# Output of a DFT surrogate for real and hypothetical materials (not simulated directly)

SnGe2Bi2Se4S4 in P1, no. 1, temperature: 300 by ML-r2SCAN+D4 -> direction-averaged phonon thermal conductivity of the isotopically pure crystal at 300 K from the Boltzmann transport equation with r2SCAN 0.85 W/m-K
Cu9Mg8Fe3Sb4S27 in P321 by ML-r2SCAN+U -> bulk modulus B 64 GPa